| crystal | space group | case | method | remark | result |
|---|---|---|---|---|---|
| Ti8Co3CuC7 | Pm-3m | (110) surface plane | ML-r2SCAN meta-GGA | - | surface energy γ 2.27 J m⁻² |
| SrSe | Fm-3m | Sr vacancy | ML-r²SCAN+rVV10 with HSE06 band edges | further charges may be stable | (0/-) CTL above the VBM 0.61 eV |
| MnZr7O16 | P2/m | (201) surface plane | ML-RPBE | - | energy of oxygen adsorption with the revised Perdew–Burke–Ernzerhof (RPBE) functional 2.62 eV |
| NiZr gate electrode on amorphous ZrO2, with 4.5 O/nm² at the interface | - | - | ML-r2SCAN meta-GGA | a learned potential made the glass; this method failed a lab check | Φm,eff 3.66 eV |
| single-layer MoSSe (Se side down) on a RhTe2 electrode | - | - | ML-r²SCAN+rVV10 with HSE06 band edges | this method failed a lab check | Schottky barrier height for electrons 1.19 eV |
| P26H26N2S4 | P1 | - | ML-r²SCAN+rVV10 | - | CBM effective mass 2.57 m₀ |
| TlAlO3 | R-3 | - | ML-r2SCAN meta-GGA | - | hole effective mass 2.12 m₀ |
| Cs2Mg7Sn2Sb4As4 | I-4m2 | (001) surface plane | ML-r²SCAN+rVV10 | - | surface energy γ 0.31 J m⁻² |
| Na4TeO5 | I4/m | - | ML-r2SCAN meta-GGA | - | CBM effective mass 0.49 m₀ |
| Sn8CAs7HS31 | P1 | (100) surface plane | ML-r²SCAN+rVV10 | - | surface energy γ 0.29 J m⁻² |
| Ba3CaGeN4 | P1 | (001) surface plane, from the bulk band edges | ML-HSE06 hybrid DFT | - | ionization energy 1.93 eV |
| Y6HfTe3Se2 | C2/m | - | ML-r²SCAN+rVV10 | - | estimated Eg 0.00 eV |